Estimates from a network trained on simulations for known or invented materials (not calculations)

We ran ML-r²SCAN+rVV10 on Li2ReBr6 (#11) and found that its conduction-band effective mass is 5.0 m_e.
When Cd5GeBr12 (#12) is calculated with ML-r²SCAN+rVV10, the conduction-band effective mass is 0.44 m_e.
When Ca4Ta6O19 (#197) is calculated with ML-r²SCAN+rVV10, the conduction-band effective mass is 0.71 m_e.
When Bi25O38 (#1) is calculated with ML-r2SCAN meta-GGA, the conduction-band effective mass is 12.3 m_e.
We ran ML-r²SCAN+rVV10 on C7H9ClN4O (#2) and found that its conduction-band effective mass is 5.9 m_e.
We ran ML-r²SCAN+rVV10 on C17H11CoN3O4 (#4) and found that its conduction-band effective mass is 9.3 m_e.
When hollandite-type KAlTi3O8 (#8) is calculated with ML-HSE06 with spin-orbit coupling where it matters, over all directions, the conduction-band effective mass is 3.2 m_e.
When Tl2VRuI6Br6 (#9) is calculated with ML-r²SCAN+rVV10, the conduction-band effective mass is 2.21 m_e.
We ran ML-r²SCAN+U on Sr3Ce2O6 (C2/m) and found that its conduction-band effective mass is 0.87 m_e.
We ran ML-r²SCAN+rVV10 on Ba2Ag(PO4)2 (#12) and found that its conduction-band effective mass is 3.5 m_e.
We ran ML-r2SCAN meta-GGA on CaTiO3 (#29) and found that its conduction-band effective mass is 1.19 m_e.
We ran ML-r²SCAN+rVV10 on GeSCl2 (Pnna) and found that its conduction-band effective mass is 0.82 m_e.